In place of calculations or measurements, all entries below give a machine-learned model's estimate of what the named method would yield. Some random noise has been added.

According to ML-HSE06, the vacancy-dopant cluster binding energy (amount by which the neutral cluster lies below all its isolated neutral parts) for the AsSn2V cluster in silicon equals 3.3 eV.
Density functional theory with ML-HSE06 puts the pair binding energy for SiGe, ordered as zinc blende (the real alloy is random) with the W-on-Si substitution sitting right next to Ru substituting for Si (remark: all defects neutral) at about 0.7 eV.
Turning to the Ge2SeV complex in Si (Fd-3m) (remark: all defects neutral), the ML-HSE06 total binding energy amounts to about 3.7 eV.
The ML-HSE06 prediction for the incremental interstitial binding energy of one N atom in an interstitial position added to the vacancy-centred Ge3V cluster in silicon (remark: all defects neutral) is 3.6 eV.
Based on ML-HSE06, the incremental interstitial binding energy for the complex formed when an interstitial O atom joins a complex of one vacancy and four Zn on adjoining lattice sites in Si (Fd-3m) (remark: all defects neutral) is estimated at about 1.02 eV.
For a defect pair in silicon with a single Na atom replacing Si next to substitutional C, the ML-HSE06 binding energy (neutral pair relative to its separate neutral parts, positive if bound) is 1.6 eV.
[ML-HSE06] The binding energy (neutral pair relative to its separate neutral parts, positive if bound) for S at a site normally held by Si with Li on the Si sublattice as its nearest neighbour in SiGe (F-43m) is about 1.9 eV.
ML-HSE06 puts the pair binding strength (energy by which the neutral pair lies below its separate neutral constituents) for germanium containing interstitial Pt and Sb at a site normally held by Ge as nearest neighbours at 0.77 eV.
ML-HSE06 predicts the defect-defect binding energy for the 1NN complex of In at a site normally held by Ge with a single Nb atom replacing Ge in SiGe, ordered as zinc blende (the real alloy is random) (remark: all defects neutral) to be 1.0 eV.
As for the Zr-on-Si substitution and Re on a host lattice site on neighbouring sites in Si (Fd-3m), the complex binding energy (sum of the two neutral formation energies minus that of the neutral pair) with ML-HSE06 comes out at about 2.2 eV.
Within ML-HSE06, the attachment energy (one extra neutral interstitial joining a neutral cluster, positive if bound) for a dopant-vacancy complex of composition Sb3V in Ge with interstitial Ti attached comes to about 1.4 eV.
The ML-HSE06 functional places the sequential binding energy (energy with which the preformed neutral cluster holds one further neutral interstitial) for an extra Ni atom between lattice sites bound to a single Mg2V defect in silicon at 2.0 eV.
[ML-HSE06] The pair dissociation energy (energy needed to split the neutral pair into isolated neutral defects) for a defect pair in SiGe with the Au_i defect next to Se at a site normally held by Si is about 1.1 eV.
ML-HSE06 overall binding energy for a vacancy with one Zn and two Mg on neighbouring lattice sites in silicon (remark: all defects neutral): 5.9 eV.
Using ML-HSE06, we find that the trapping energy (energy released when the neutral cluster binds one more neutral interstitial) for the complex formed when an extra Au atom between lattice sites joins a vacant site bordered by one Ga in substitutional positions in germanium is 4.42 eV.
Note on the As-on-Si substitution adjacent to a single Cr interstitial in Si: neutral-pair binding energy (positive when the pair is more stable than its separate neutral parts) with ML-HSE06 is 0.24 eV.
The predicted pair stabilization energy (energy saved by combining two neutral defects into a neutral complex) for a single Zn atom replacing Ge immediately neighbouring a single Ba atom replacing Ge in Ge (Fd-3m), using ML-HSE06, is about 1.4 eV.
